Mg3Mn2Cd3CoF18 in P4/m
functional: ML-HSE
estimated energy gap: 3.97 eV

LiScCa2Cd4Te8 in P-3m1, trigonal
functional: ML-HSEsol
estimated energy gap: 1.79 eV

Mg6Bi2PN in Fm-3m, cubic
functional: ML-DD-r²SCANH with spin-orbit coupling
estimated energy gap: 0.89 eV

Cu2MgWO6 in P21/c
functional: ML-DD-r²SCANH with spin-orbit coupling
estimated energy gap: 3.24 eV

CeAgP4O12 in P2_1/c, monoclinic
functional: ML-HSE
estimated energy gap: 4.42 eV

Ag3(NO3)2(STiN) in P-1, triclinic
functional: ML-HSE
estimated energy gap: 2.85 eV

AgCrZrS4 in Imma
functional: ML-HSE
estimated energy gap: 1.38 eV

NaBiMnCl6 in P-31c, trigonal
functional: ML-HSE
estimated energy gap: 4.60 eV

LiMgZrIn2CuS7 in P3m1, trigonal
functional: ML-evGW0
estimated energy gap: 1.21 eV

Ge2TeI2 in R-3m, rhombohedral
functional: ML-HSE
estimated energy gap: 1.64 eV

SrNi3Au2 in P6/mmm, hexagonal
functional: ML-HSE
estimated energy gap: 0.00 eV

Ca11Zr12 in P-1, triclinic
functional: ML-HSE
estimated energy gap: 0.00 eV